hexagonal Zn3Ag [P6_3/mmc, no. 194]; ML-r²SCAN; lowest plasmon 11.1 eV
NaCrSnS4 [P2/m], at 300 K; ML-r²SCAN; lattice thermal conductivity (c) 1.48 W/(m K)
trigonal GaSb4Te7 [P-3m1, no. 164]; ML-r²SCAN+rVV10; absorption of a small sphere in water (400 to 700 nm) 7.33 μm²/μm³
tetragonal Ca9Zn2Ni3Rh4 [P4_2/mnm, no. 136]; ML-r²SCAN; interband ε2 (1 eV) 32.2